Surrogate-model predictions

formula & symmetry & system & method & remark & result \\
\hline
Si & - & substitutional Ag atom next to a substitutional Sn atom & ML-estimated HSE06 & shallow levels aren't counted & ε(0/-) − Ev 0.77 eV \\
baddeleyite-type HfO2 & - & B atom occupying a Hf lattice site next to an In atom occupying a Hf lattice site & estimated HSE06 & - & E_bind (Fermi level at the host's own trapped hole's level, positive means attraction) 0.87 eV \\
ZnO & - & Ag atom occupying a Zn lattice site next to a Sr atom occupying a Zn lattice site & estimated HSE06 & - & E_bind (Ag_Zn (q = 0) + Sr_Zn (q = 0) -> (Ag_Zn–Sr_Zn) (q = 0), positive means attraction) 0.1 eV \\
ZnGaInO4 & P2/m, No. 10 & Al atom occupying a Ga lattice site next to a Hf atom occupying an In lattice site, an ordered alloy & ML-predicted HSE06 & - & E_bind (Al_Ga (q = 0) + Hf_In (q = +1) -> (Al_Ga–Hf_In) (q = +1), positive means attraction) 0.06 eV \\